Estimates, from a fitted model

# ML-estimated forbidden gap [electron-volts]; ML-estimated formation enthalpy [eV/atom]
GaCuSe1.4S0.6 = 1.90 -0.62
Ba4Al4GeS12 = 3.47 -1.75
Rb2SnBr5.38I0.62 = 2.23 -1.37
Ho2Os2O7 = 0.45 -2.45
NaTb4AlS8 = 2.85 -2.09
MgLaAlTe4 = 1.54 -1.14
SrEu2ZnO5 [I4/mcm] = 3.16 -3.00
Zn2GeSiP4 = 2.02 -0.36
LaMg2ZnH7 = 2.69 -0.38
LiBrO3 = 5.66 -0.74
Al0.7In0.3As = 2.02 -0.50
Nb5.5Ta5.5Cu5O30 = 2.08 -2.55
YEuAg0.92Cu0.08S3 = 2.02 -1.87
Ba0.97MoCu0.03O4 = 3.04 -2.64
Al2AgI5O = 3.65 -1.07
Sr3InSbO6 = 3.39 -2.53